Estimates for ideal, clean interfaces

surrogate r²SCAN+rVV10 predicts that P63/mmc Mg(0001) on C2 Ni5Ge3(100) has an ideal work of separation (W_sep) of 2.44 J/m^2.